Every entry in this file is a machine-learned estimate of what the listed functional would return, not a calculated or measured result. Some random noise has been added.

Here the relaxed separation work for an interface holding 7.0e14 atoms/cm² of O between Cu(001) and litharge-type SnO(001) (remark: not checked against measurements) is given by surrogate r2SCAN as 1.0 J/m².
As for the Sn(100)/RuB2(210) (ruthenium diboride structure) interface after the addition of Cl at a coverage of 0.92 ML (remark: this method has passed no lab check, and failed one on pairs that react), the relaxed work of separation (impurity left on the energetically preferred surface) with surrogate r2SCAN+rVV10 comes out at about 0.6 J/m².
In the surrogate HSE06 description of a single Sc atom replacing Si as a nearest neighbour of In at a site normally held by Ge in SiGe, the binding energy (separated minus paired, all defects neutral) is 0.4 eV.
[surrogate r2SCAN] The relaxed work of adhesion for HfO2(110) (polar orthorhombic hafnia structure) covered first with Mn at an areal density of 3.4 nm^-2 and then with Cd(0001) (remark: not checked against measurements) is 1.0 J/m².
We report the surrogate r2SCAN interface segregation energy (referenced to the dopant inside the semiconductor, negative if the best interface site attracts it) for one Cl atom in an interstitial position at the boundary between Si(001) and a film of Sn (remark: an idealized interface) as about -4.5 eV.
For the pairwise binding energy of interstitial Ru paired with an extra F atom between lattice sites at nearest-neighbour distance in Ge (remark: all defects neutral), surrogate HSE06 yields about 1.0 eV.
The neutral-interstitial binding energy for Nb at an interstitial site bound to a complex of one vacancy and three As on adjoining lattice sites in silicon, according to surrogate HSE06, is 1.9 eV.
The surrogate HSE06 functional places the neutral-pair binding energy (positive when the pair is more stable than its separate neutral parts) for Hf occupying one Sn site as a nearest neighbour of a single Pt atom replacing Sn in SnO2 (P42/mnm) at about -0.1 eV.
The best-site segregation energy (interface minus semiconductor interior) for an interface between CaGe (CrB type) and Si(001) containing a substitutional Al atom (remark: an idealized interface), according to surrogate r2SCAN, is about -0.66 eV.
Entry for substitutional Bi at the interface that SiGe(001) forms with Pd (remark: an idealized interface): surrogate r2SCAN segregation energy = -1.41 eV.
For a system consisting of a single Sc atom replacing Si as a nearest neighbour of Pt occupying one Si site in Si2N2O (remark: all defects neutral), the surrogate HSE06 pair binding energy is 0.97 eV.
Here the binding energy (separated minus paired, all defects neutral) for the Ag interstitial taken up by a vacancy left by a missing Zn atom in ZnSe (F-43m) is given by surrogate HSE06 as 3.7 eV.
The value we adopt for the surrogate r2SCAN relaxed work of separation (cost per unit area of detaching the film, with the impurity on the more favourable face) of Cu(111) in contact with BaO-ended cubic perovskite-type BaZrO3(001) across an interface containing Al impurities at 1.9e14 cm⁻² (remark: not checked against measurements) is about 1.3 J/m2.
Note on an interstitial Pd atom held at the vacancy-dopant cluster AsV in silicon: capture energy (drop in energy on adding one neutral interstitial to the neutral cluster) with surrogate HSE06 is 3.3 eV.
The surrogate HSE06 functional places the defect binding energy (pair and separate parts all uncharged, positive means bound) for wurtzite GaN with a single C atom replacing N sitting right next to an interstitial N atom at about 2.3 eV.
The surrogate HSE06 value of the neutral-state binding energy for the 1NN complex of the Mo_i defect with a single Ni atom replacing Ge in Ge is 2.36 eV.
Result for an interstitial Mn atom at the plane of contact between Sc and Si(001) (remark: an idealized interface), surrogate r2SCAN level, segregation energy: -2.08 eV.
